* K in the Ru matrix (T = 800 K): ML-r2SCAN meta-GGA segregation free energy at grain boundaries (ΔF_seg) -1.7 eV
* amorphous Zr25.9Ca5.2P3.4O65.5: ML-r2SCAN meta-GGA (remark: a learned potential made the glass) static relative permittivity 19
* Y4Al3Ag2Au3 in P21: ML-r2SCAN meta-GGA predicted electronic band gap 0.0 eV
* ordered CdTe0.75S0.25 in Pmm2, Li_Cd: ML-DD-RSH-CAM (remark: further charges may be stable) trap level Et − Ev (0/-) 0.0 eV
* Er2CuSe in Cmcm: ML-r2SCAN meta-GGA shear modulus 39 GPa
* Nb2C (niobium subcarbide) in Fd-3m: ML-PBEsol + spin-orbit coupling electrical resistivity at 300 K 38 uOhm cm
* Ac2NSBr in I-42d, Sr_Ac: an ML model of the study of a defect (r²SCAN+rVV10, against HSE06's band edges) (remark: further charges may be stable) formation energy of the defect with the Fermi level at mid-gap, under growth conditions that favour it 1.1 eV
* W5CuTe3 in P63/mcm: ML-DFT (PBEsol) shear modulus 32 GPa
* (10-14)-oriented Ca2PI surface in R-3m: ML-r²SCAN+rVV10 ionization potential 4.2 eV
* (001)-oriented CdGeAsP surface in I212121: ML-r2SCAN meta-GGA ionization potential 5.3 eV
* amorphous germanium-silicon-arsenic-selenium (8 at.% Ge, 16 at.% Si, 7 at.% As and 69 at.% Se): an ML model of a learned potential mass density ρm 3.5 g/cm3
* Mo(110) in contact with V-terminated V2AlC(0001): ML-r²SCAN+rVV10 (remark: this method failed a lab check) separation work 5.7 J/m²
* amorphous aluminum-germanium-tellurium (16 at.% Al, 5 at.% Ge and 79 at.% Te): ML-r²SCAN+rVV10 (remark: a learned potential made the glass) energy of formation -0.1 eV/atom
* ZnV3O7 in Ibam: ML-r²SCAN+U predicted electronic band gap 1.5 eV
* NaLuTi2O6 in Pmc21, at 300 K: ML-r2SCAN meta-GGA isotopically pure lattice thermal conductivity 3.2 W/m-K
* (114)-oriented CaPtAu2 surface in P4/mmm: ML-r2SCAN meta-GGA work function φ 3.9 eV
* MoMgAl in P4/nmm, (102) surface: ML-r2SCAN meta-GGA work function φ 4.1 eV
* MgSiF6 in R-3, (01-12) surface, from the bulk band edges: ML-r2SCAN meta-GGA ionization potential 10.9 eV
* Na2SrF4 in Pbam: ML-HSE06 hybrid DFT predicted electronic band gap 8.2 eV
* amorphous zinc-nitrogen-oxygen-hydrogen (81 at.% Zn, 4 at.% N, 5 at.% O and 10 at.% H, mass density 1.882 g cm⁻³): ML-r²SCAN+rVV10 (remark: a learned potential made the glass) Young modulus 68 GPa
* amorphous Al33As21Te38S8: ML-r²SCAN with HSE06's shift (remark: a learned potential made the glass; this method failed a lab check) predicted Tauc gap energy ET 1.3 eV
* interface between Ba2In2O5 and 4H-SiC: ML-r²SCAN with hybrid band edges (remark: a learned potential made the glass; this method failed a lab check) conduction band discontinuity ΔEc (positive if higher in the insulator) -1.3 eV
* Li3BiO4 in Pnma: ML-r2SCAN meta-GGA electron effective mass m* 0.6 m0
* Pd3H in R-3m: ML-r2SCAN meta-GGA predicted electronic band gap 0.0 eV
* Sc2ZrN2Se in P-3m1, (01-12) surface: ML-r2SCAN meta-GGA work function φ 2.6 eV
* β-AlGaO3/β-Al1.5In0.25Ga0.25O3 on β-Al0.25Ga1.75O3(001): an ML model of a dielectric-dependent hybrid + spin-orbit coupling (remark: this method failed a lab check) conduction band discontinuity ΔEc (positive if higher in the second layer) 0.0 eV
* cubic ZnS(100) deposited on orthorhombic PdSe2(001): ML-r²SCAN+rVV10 (remark: this method failed a lab check) ideal work of separation (W_sep) 0.5 J/m²
* Ba2SiH4 in Imm2, Si_i: ML-HSE06 hybrid DFT (remark: further charges may be stable) trap level Et − Ev (+/0) 0.8 eV
* Al2SeO6 in P42/mnm: ML-r2SCAN meta-GGA predicted electronic band gap 2.1 eV
* Sc2V2O7 in Fd-3m: ML-r²SCAN+U (remark: without LO-TO splitting) top zone-centre optical mode 777 1/cm
* BaHf0.75Ti0.25O3–LaAl0.5Y0.5O3 heterointerface on a (001) SrTiO3 substrate: an ML model of a dielectric-dependent hybrid + spin-orbit coupling (remark: this method failed a lab check) conduction band discontinuity ΔEc (positive if higher in the second layer) 2.4 eV
* C14H10IN3O2 in P-1, C_N: ML-HSE06 hybrid DFT (remark: further charges may be stable) trap level Et − Ev (+/0) 0.2 eV